A machine-learned model estimated all of the following values to approximate the stated functional; they are not calculations or measurements. Some random noise has been added.

Applied to a layer of Ti(0001) on a substrate of TiB(210) with a sheet density of 1.2e15 C atoms per cm² sandwiched between them (remark: this method has passed no lab check, and failed one on pairs that react), ML-r²SCAN+rVV10 gives the work of separation as 3.94 J m⁻².
Checked the ML-r²SCAN+rVV10 relaxed work of adhesion for the Ir(111)/YTaO4(010) boundary decorated with 0.31 ML of F (remark: this method failed a lab check: a work of adhesion's change between two substrates) and got 1.4 J m⁻².
The ML-r²SCAN+rVV10 result for the interfacial work of separation (both surfaces relaxed, impurity retained by the one that binds it more strongly) of Be(0001) in contact with B-terminated TaB2(0001) across an interface containing 5.2e14 S atoms per square centimetre (remark: this method has passed no lab check, and failed one on pairs that react) is about 0.2 J m⁻².
In the ML-r²SCAN description of an overlayer of Ta(110) on BaO(110) with 0.41 ML of O at the buried interface (remark: not checked against measurements), the work of separation (relaxed separated slabs minus the joined interface, per unit area, with the impurity on its preferred side) is about 1.2 J m⁻².
Entry for the Rh(111)-on-Si-terminated La2SiO5(010) interface carrying 1.3e15 atoms/cm² of C (remark: not checked against measurements): ML-r²SCAN relaxed work of separation (cost per unit area of detaching the film, with the impurity on the more favourable face) = about 0.4 J m⁻².
For the Cu(111)-on-TeO2(101) interface carrying S impurities at 1.0e15 cm⁻² (remark: this method failed a lab check: a work of adhesion's change between two substrates), we find the ML-r²SCAN+rVV10 impurity-modified work of separation to be 0.33 J m⁻².
